Learned estimates of DFT results for possibly hypothetical materials

## amorphous Hf73Ca21Mg6 oxide
ML-r²SCAN results
remark: a learned potential made the glass
εs: 17.4

## amorphous Ti43Ta43La14 oxide
ML-r²SCAN results
remark: a learned potential made the glass
εs: 24.0

## amorphous La22.5Al19.2O49.5N8.7
ML-r²SCAN results
remark: a learned potential made the glass
εs: 19.1

## amorphous Ta14.5Si10.5Hf5.9O69.1
ML-r²SCAN results
remark: a learned potential made the glass
εs: 11.0

## amorphous Hf21.4Al11.9Ta1.8O65
ML-r²SCAN results
remark: a learned potential made the glass
εs: 15.9

## amorphous Zr81Ta12Si7 oxynitride with 59% N
ML-r²SCAN results
remark: a learned potential made the glass
εs: 28.7

## amorphous Zn40W28Ge18Si14 oxide
ML-r²SCAN results
remark: a learned potential made the glass
εs: 9.2

## amorphous Al50Si27Ca23 oxide
ML-r²SCAN results
remark: a learned potential made the glass
εs: 7.9

## amorphous Si20.8La8.3Ti4.2Zr1.4O65.3
ML-r²SCAN results
remark: a learned potential made the glass
εs: 10.3

## amorphous Y15.8Si12.2Ti5.8Hf2.2O64
ML-r²SCAN results
remark: a learned potential made the glass
εs: 13.9

## amorphous Mo87La13 oxide
ML-r²SCAN results
remark: a learned potential made the glass
εs: 13.4

## amorphous germanium-silicon-selenium (4 at.% Ge, 16 at.% Si and 80 at.% Se)
ML-r²SCAN results
remark: a learned potential made the glass
εs: 6.72

## amorphous Ga57Sn35In8 oxide
ML-r²SCAN results
remark: a learned potential made the glass
εs: 13.2

## amorphous Ge30S51Te19
ML-r²SCAN results
remark: a learned potential made the glass
εs: 8.8

## amorphous Si31.4Ca3.9O60.8N3.9
ML-r²SCAN results
remark: a learned potential made the glass
εs: 5.08

## amorphous Sr14.9Si14.1Ca6.2B6.2O58.6
ML-r²SCAN results
remark: a learned potential made the glass
εs: 9.1

## amorphous La40Zr40Cr20 oxide
ML-r²SCAN results
remark: a learned potential made the glass
εs: 21.8

## amorphous gallium-indium-arsenic-sulfur (33 at.% Ga, 22 at.% In, 9 at.% As and 36 at.% S)
ML-r²SCAN results
remark: a learned potential made the glass
εs: 18.1

## amorphous Zr17.6Ca10.3Si8.8O63.2
ML-r²SCAN results
remark: a learned potential made the glass
εs: 14.8

## amorphous Si49H51 at 1.881 g/cm³
ML-r²SCAN results
remark: a learned potential made the glass
εs: 9.2

## amorphous Si26.5Al8.8B4.8O32.9N27
ML-r²SCAN results
remark: a learned potential made the glass
εs: 6.54

## amorphous P17.3Sr11.4Si3.5La2.4O65.3
ML-r²SCAN results
remark: a learned potential made the glass
εs: 8.3

## amorphous Si16.7Zn8.6Mg7.4W4.5O62.8
ML-r²SCAN results
remark: a learned potential made the glass
εs: 7.44

## amorphous germanium-sulfur (29 at.% Ge and 71 at.% S)
ML-r²SCAN results
remark: a learned potential made the glass
εs: 5.59

## amorphous germanium-antimony-selenium (32 at.% Ge, 11 at.% Sb and 57 at.% Se)
ML-r²SCAN results
remark: a learned potential made the glass
εs: 17.2

## amorphous Ni81Hf7In7Sr5 oxynitride with 11% N
ML-r²SCAN results
remark: a learned potential made the glass
εs: 14.1

## amorphous Sc29.2B8.3Na4.2O58.3
ML-r²SCAN results
remark: a learned potential made the glass
εs: 15.0

## amorphous La18.3Hf9.9Al9.9O62
ML-r²SCAN results
remark: a learned potential made the glass
εs: 19.7

## amorphous Zn22N52H20C6 at 2.278 g/cm³
ML-r²SCAN results
remark: a learned potential made the glass
εs: 9.6

## amorphous Si0.795B0.064N0.141:H (22 at.% H, density 1.971 g/cm³)
ML-r²SCAN results
remark: a learned potential made the glass
εs: 11.7

## amorphous Nb22.9Si9.8O48.5N18.9
ML-r²SCAN results
remark: a learned potential made the glass
εs: 18.5

## amorphous Hf43W35Co22 oxide
ML-r²SCAN results
remark: a learned potential made the glass
εs: 13.4